# Values estimated by a neural network for materials that may not exist

[ML-hybrid DFT (HSE06)] amorphous GaAsSbTeS (atomic ratio Ga:As:Sb:Te:S = 7:30:15:33:15) (remark: a learned potential made the glass): predicted E_gap (excl. tail states) = 1.5 eV
[ML-hybrid DFT (HSE06)] amorphous Al–Si–Ti–O–N (19.1 at.% Al, 16.5 at.% Si, 1.9 at.% Ti, 56.9 at.% O and 5.6 at.% N) (remark: a learned potential made the glass): predicted bandgap with tail states = 4.0 eV
[ML-DFT (r2SCAN)] amorphous Al20La12.1Ta5.7O62.3 (remark: a learned potential made the glass): predicted bandgap with tail states = 4.2 eV
[ML-DFT (r2SCAN)] amorphous Al21.1Mg16Si5.1O57.8 (remark: a learned potential made the glass): predicted bandgap with tail states = 3.9 eV
[ML-hybrid DFT (HSE06)] amorphous Ga16.8La12.4Y10.8O60 (remark: a learned potential made the glass): predicted bandgap with tail states = 4.8 eV
[ML-DFT (r2SCAN)] amorphous Si51Y26Ta23 oxynitride with 23% N (remark: a learned potential made the glass): predicted bandgap with tail states = 3.0 eV
[ML-hybrid DFT (HSE06)] amorphous La25.7Sr9.4Si5.7O59.3 (remark: a learned potential made the glass): predicted bandgap with tail states = 4.8 eV
[ML-r2SCAN+D3] amorphous SiAsTeSe (atomic ratio Si:As:Te:Se = 10:4:75:11) (remark: a learned potential made the glass): predicted E_gap (excl. tail states) = 1.0 eV
[ML-DFT (r2SCAN)] amorphous Mg19Y15.2Si5.1Ti3O57.8 (remark: a learned potential made the glass): predicted bandgap with tail states = 3.6 eV
[ML-r2SCAN+D3] amorphous GeSbTe (atomic ratio Ge:Sb:Te = 28:12:60) (remark: a learned potential made the glass): predicted E_gap (excl. tail states) = 0.9 eV
[ML-hybrid DFT (HSE06)] amorphous La27.2Mg12.1Sr3.9O56.8 (remark: a learned potential made the glass): predicted bandgap with tail states = 4.6 eV
[ML-hybrid DFT (HSE06)] amorphous Si–Al–La–O–N (25.1 at.% Si, 12.7 at.% Al, 2 at.% La, 36.1 at.% O and 24.1 at.% N) (remark: a learned potential made the glass): predicted bandgap with tail states = 4.4 eV
[ML-hybrid DFT (HSE06)] amorphous Si–Mg–O–N (27.3 at.% Si, 10.1 at.% Mg, 58.2 at.% O and 4.4 at.% N) (remark: a learned potential made the glass): predicted bandgap with tail states = 4.9 eV
[ML-r2SCAN+D3] amorphous Ge20Si2Te78 (remark: a learned potential made the glass): predicted E_gap (excl. tail states) = 0.9 eV
[ML-r2SCAN+D3] amorphous GeSbSe (atomic ratio Ge:Sb:Se = 26:23:51) (remark: a learned potential made the glass): predicted E_gap (excl. tail states) = 1.3 eV
[ML-hybrid DFT (HSE06)] amorphous Ge47Te42S11 (remark: a learned potential made the glass): predicted E_gap (excl. tail states) = 1.3 eV
[ML-hybrid DFT (HSE06)] amorphous Si76Sr24 oxide (remark: a learned potential made the glass): predicted bandgap with tail states = 5.4 eV
[ML-DFT (r2SCAN)] amorphous Si47Al33La20 oxynitride with 18% N (remark: a learned potential made the glass): predicted bandgap with tail states = 3.4 eV
[ML-r2SCAN+D3] amorphous GeAsSbSe (atomic ratio Ge:As:Sb:Se = 14:10:24:52) (remark: a learned potential made the glass): predicted E_gap (excl. tail states) = 1.5 eV
[ML-DFT (r2SCAN)] amorphous Si–Sr–Sc–Ti–O–N (19.6 at.% Si, 9.4 at.% Sr, 8.2 at.% Sc, 2 at.% Ti, 52.2 at.% O and 8.5 at.% N) (remark: a learned potential made the glass): predicted bandgap with tail states = 3.2 eV
[ML-hybrid DFT (HSE06)] amorphous Ga23S77 (remark: a learned potential made the glass): predicted E_gap (excl. tail states) = 2.4 eV
[ML-DFT (r2SCAN)] amorphous Si–Mg–O–N (35.81 at.% Si, 0.73 at.% Mg, 45.69 at.% O and 17.77 at.% N) (remark: a learned potential made the glass): predicted bandgap with tail states = 3.8 eV
[ML-hybrid DFT (HSE06)] amorphous Si25.4Ta6.8O67.8 (remark: a learned potential made the glass): predicted bandgap with tail states = 5.5 eV
[ML-hybrid DFT (HSE06)] amorphous GeAsSeS (atomic ratio Ge:As:Se:S = 20:34:7:39) (remark: a learned potential made the glass): predicted E_gap (excl. tail states) = 2.3 eV